Machine-learning estimates, not calculations

{"compound": "diamond cubic silicon", "space_group": "Fd-3m, no. 227", "system": "V_Si-Mn_i associate", "method": "ML-estimated HSE06", "binding energy (energy cost of separating the pair) for V_Si^{0} + Mn_i^{+1} ⇌ (V_Si-Mn_i)^{+1} [eV]": 2.51}
{"compound": "4H-SiC", "space_group": "P63mc", "system": "Ge on C's site next to interstitial vanadium (V, which isn't a vacancy)", "method": "ML-predicted HSE06", "binding energy (energy cost of separating the pair) for Ge_C^{0} + vanadium_i^{+2} ⇌ (Ge_C-vanadium_i)^{+2} [eV]": 0.5}
{"compound": "wurtzite gallium nitride", "space_group": "P6_3mc, no. 186", "system": "Y_Ga-O_i associate", "method": "surrogate HSE06", "binding energy (energy cost of separating the pair) for Fermi level in the middle of the gap [eV]": 0.54}
{"compound": "B3 aluminum arsenide", "system": "Zr_Al-V_Al associate", "method": "ML-predicted HSE06", "binding energy (energy cost of separating the pair) for neutral pair from neutral constituents [eV]": 1.83}